Surrogate-model predictions

1. barium calcium tungstate (110) (I4/m) covered by zinc rhodium oxide (100) (Fd-3m): surrogate r²SCAN+rVV10 work of separation 2.3 J/m²
2. potassium aurate (010) (Pmmm) covered by V3B2(100) (P4/mbm): surrogate r²SCAN+rVV10 (remark: this method failed a lab check: work of separation) work of separation 2.4 J/m²
3. bismuth germanate (100) (I-43d) covered by HoHg(110) (Pm-3m): surrogate r²SCAN+rVV10 (remark: this method failed a lab check: work of separation) work of separation 2.7 J/m²
4. cobalt aluminide (100) (Pm-3m) covered by chromium aluminum carbide (0001) (P6_3/mmc): surrogate r²SCAN+rVV10 work of separation 5.9 J/m²
5. magnesium(10-10) (P6_3/mmc) covered by CoSn(0001) (P6/mmm): surrogate r²SCAN+rVV10 work of separation 2.4 J/m²
6. YPd3(100) (Pm-3m) covered by neodymium monoselenide (100) (Fm-3m): surrogate r²SCAN+rVV10 work of separation 2.6 J/m²
7. Cu2CdSiSe4(110) (Pmn2_1) covered by scandium diboride (0001) (P6/mmm): surrogate r²SCAN+rVV10 (remark: this method failed a lab check: work of separation) work of separation 2.1 J/m²
8. tantalum nitride (100) (Fm-3m) covered by nickel diantimonide (101) (Pnnm): surrogate r²SCAN+rVV10 work of separation 1.6 J/m²
9. SrSn2As2(0001) (R-3m) covered by Cu3Al(001) (Pmmn): surrogate r²SCAN+rVV10 work of separation 1.1 J/m²
10. tantalum ditelluride (20-1) (C2/m) covered by Y4C5(010) (Pbam): surrogate r²SCAN+rVV10 work of separation 1.5 J/m²
11. P63/mmc Zr(0001) on P63mc CdSe(10-10): surrogate r²SCAN+rVV10 (remark: this method failed a lab check: work of separation) work of separation 1.9 J/m²
12. magnesium antimonide (0001) (P-3m1) covered by zinc sulfide (111)B (F-43m): surrogate r²SCAN+rVV10 work of separation 1.2 J/m²
13. chromium aluminum carbide (0001) (P6_3/mmc) covered by SrTl(100) (Pm-3m): surrogate r²SCAN+rVV10 work of separation 2.6 J/m²
14. Ba2ZnSb2(110) (Ibam) covered by germanium disulfide (001) (P2_1/c): surrogate r²SCAN+rVV10 work of separation 0.5 J/m²
15. tantalum disilicide (0001) (P6_422) covered by Sb2Te(0001) (P-3m1): surrogate r²SCAN+rVV10 work of separation 1.1 J/m²
16. Pd2Ge(11-21) (P-62m) covered by tantalum disulfide (0001) (P6_3/mmc): surrogate r²SCAN+rVV10 work of separation 1.1 J/m²